* Rh6SnSb [Fm-3m], (111) surface: an ML model of the study of adsorption in HSE06+D4 (starting from r²SCAN's structures) adsorption energy of OH by HSE06+D4 0.17 eV